# Output of a DFT surrogate (not calculations)

glassy Ge0.24As0.42Te0.26Se0.08 by ML-HSE06 hybrid DFT (remark: a learned potential made the glass) → estimated band gap (tail states excluded) 1.48 eV
amorphous Sr65Sc29Si6 oxide by ML-r2SCAN meta-GGA (remark: a learned potential made the glass) → estimated band gap including tail states 3.40 eV
glassy ScSiLaOxNy (Sc:Si:La = 63:22:15, O:N = 95:5) by ML-r2SCAN meta-GGA (remark: a learned potential made the glass) → estimated band gap including tail states 3.71 eV
glassy Te0.79Ta0.21O2.105 by ML-HSE06 hybrid DFT (remark: a learned potential made the glass) → estimated band gap including tail states 3.45 eV
glassy Ga0.07Al0.02Ge0.58S0.33 by ML-r2SCAN+D3 (remark: a learned potential made the glass) → estimated band gap (tail states excluded) 1.43 eV
glassy Ga0.17Te0.83 by ML-r2SCAN+D3 (remark: a learned potential made the glass) → estimated band gap (tail states excluded) 0.90 eV
glassy SiTaOxNy (Si:Ta = 68:32, O:N = 88:12) by ML-r2SCAN meta-GGA (remark: a learned potential made the glass) → estimated band gap including tail states 2.92 eV
glassy Ge0.26Si0.06Sb0.18Te0.5 by ML-r2SCAN+D3 (remark: a learned potential made the glass) → estimated band gap (tail states excluded) 1.00 eV
glassy Ge0.27Si0.12Se0.61 by ML-HSE06 hybrid DFT (remark: a learned potential made the glass) → estimated band gap (tail states excluded) 2.32 eV
glassy Ge0.23Si0.17Se0.6 by ML-HSE06 hybrid DFT (remark: a learned potential made the glass) → estimated band gap (tail states excluded) 2.40 eV
glassy Ga0.12As0.67Sb0.21 by ML-r2SCAN+D3 (remark: a learned potential made the glass) → estimated band gap (tail states excluded) 1.29 eV
glassy Si0.11Sb0.08Te0.81 by ML-r2SCAN+D3 (remark: a learned potential made the glass) → estimated band gap (tail states excluded) 0.98 eV
amorphous As54La24Mg22 oxide by ML-r2SCAN meta-GGA (remark: a learned potential made the glass) → estimated band gap including tail states 3.72 eV
amorphous Si78Mg12Y10 oxynitride with 25% N by ML-r2SCAN meta-GGA (remark: a learned potential made the glass) → estimated band gap including tail states 3.68 eV
glassy Mg0.83Si0.12Ti0.05O1.17 by ML-r2SCAN meta-GGA (remark: a learned potential made the glass) → estimated band gap including tail states 3.48 eV
glassy Ga0.51S0.49 by ML-r2SCAN+D3 (remark: a learned potential made the glass) → estimated band gap (tail states excluded) 2.33 eV
amorphous Al56Si34La10 oxynitride with 11% N by ML-r2SCAN meta-GGA (remark: a learned potential made the glass) → estimated band gap including tail states 3.58 eV
glassy Si0.22Sb0.18Te0.21Se0.39 by ML-r2SCAN+D3 (remark: a learned potential made the glass) → estimated band gap (tail states excluded) 1.68 eV
glassy Si0.13As0.43Se0.36S0.08 by ML-HSE06 hybrid DFT (remark: a learned potential made the glass) → estimated band gap (tail states excluded) 2.27 eV
amorphous Mg45Al37Sb18 oxide by ML-r2SCAN meta-GGA (remark: a learned potential made the glass) → estimated band gap including tail states 3.30 eV
amorphous Ta55Si33Sr6Y6 oxynitride with 15% N by ML-r2SCAN meta-GGA (remark: a learned potential made the glass) → estimated band gap including tail states 3.03 eV
amorphous As23Sb12Te43Se22 by ML-HSE06 hybrid DFT (remark: a learned potential made the glass) → estimated band gap (tail states excluded) 1.46 eV
glassy Si0.27As0.25S0.48 by ML-r2SCAN+D3 (remark: a learned potential made the glass) → estimated band gap (tail states excluded) 2.32 eV
glassy GeTaOxNy (Ge:Ta = 59:41, O:N = 68:32) by ML-HSE06 hybrid DFT (remark: a learned potential made the glass) → estimated band gap including tail states 3.33 eV